{"formula": "Ti0.47B0.3In0.23O1.735 glass", "xc": "ML-r²SCAN", "remark": "a learned potential made the glass", "static dielectric constant": 16.8}
{"formula": "crystalline W3MoC4 deposited on HfSiO4, with 7 interfacial O atoms per nm²", "xc": "ML-r²SCAN", "remark": "a learned potential made the glass; this method failed a lab check", "effective work function [eV]": 4.80}
{"formula": "Rb4BaNb5S15", "sg": "P4/mmm", "xc": "ML-r²SCAN", "shear modulus [GPa]": 26.7}
{"formula": "RuAl(110) on Ta2O5(110) (B-type pentoxide structure)", "xc": "ML-r²SCAN+rVV10 with HSE06 band edges", "electron barrier [eV]": 1.63}
{"formula": "Tl3V5O14", "sg": "C2/m", "xc": "ML-r²SCAN+U", "formation energy [eV/atom]": -2.12}
{"formula": "BiAlZr6Na", "sg": "P4/nmm", "xc": "ML-r²SCAN", "estimated band gap [eV]": 0.00}
{"formula": "PtSi(011) on top of Mg2Si(111)", "xc": "ML-r²SCAN+rVV10", "remark": "this method failed a lab check", "work of separation [J/m²]": 1.50}
{"formula": "Fe4H11Mo2O6As", "sg": "P21", "xc": "ML-r²SCAN+rVV10", "hole mass [m_e]": 19.3}
{"formula": "AgInO2(01-12) contacted by LaMg3(100)", "xc": "ML-r²SCAN+rVV10 with HSE06 band edges", "remark": "this method failed a lab check", "electron barrier [eV]": -0.32}
{"formula": "GaP2O8", "sg": "C2/c", "xc": "ML-r²SCAN+U", "remark": "without LO-TO splitting", "highest zone-center phonon [cm-1]": 1292}
{"formula": "MgSe", "sg": "Fm-3m", "case": "300 K", "xc": "ML-r²SCAN", "isotopically pure lattice thermal conductivity [W/(m K)]": 10.4}
{"formula": "Sn2MgO5", "sg": "Cmcm", "case": "Mg-on-Sn antisite defect, in the growth environment that most promotes this defect", "xc": "ML-r²SCAN with HSE06 band edges", "remark": "further charges may be stable", "formation energy with Fermi level in mid gap [eV]": 2.66}